Formula	Functional	Result
orthorhombic Pb3O4 (100) with a cubic ZnGa2O4 (100) overlayer	ML-r²SCAN+rVV10 with HSE06 band edges	valence band offset ΔE_v (positive if lower in Pb3O4) -1.71 eV
cubic BaSe (100) with a cubic ZnS (111)A overlayer	ML-r²SCAN+rVV10 with HSE06 band edges	valence band offset ΔE_v (positive if lower in BaSe) -0.07 eV
tetragonal CuBSe2 (110) with a rhombohedral InSe (0001) overlayer	ML-r²SCAN+rVV10 with HSE06 band edges	valence band offset ΔE_v (positive if lower in CuBSe2) -0.05 eV
rhombohedral LaAlO3 (0001) with a rhombohedral ZnPdF6 (01-12) overlayer, coincidence cell 2	ML-r²SCAN+rVV10 with HSE06 band edges	valence band offset ΔE_v (positive if lower in LaAlO3) -2.08 eV
monoclinic LaVO4 (001) with a hexagonal Na3Sb (10-10) overlayer	ML-r²SCAN+rVV10 with HSE06 band edges	valence band offset ΔE_v (positive if lower in LaVO4) 4.34 eV
cubic BaSnO3 (110) with a cubic Y2O3 (110) overlayer	ML-r²SCAN+rVV10 with HSE06 band edges	valence band offset ΔE_v (positive if lower in BaSnO3) 0.48 eV
cubic Si (110) with a rhombohedral KLaS2 (0001) overlayer	ML-r²SCAN+rVV10 with HSE06 band edges	valence band offset ΔE_v (positive if lower in Si) 0.00 eV
cubic SrTiO3 (110) with an orthorhombic LaYO3 (110) overlayer, coincidence cell 2	ML-r²SCAN+rVV10 with HSE06 band edges	valence band offset ΔE_v (positive if lower in SrTiO3) 0.06 eV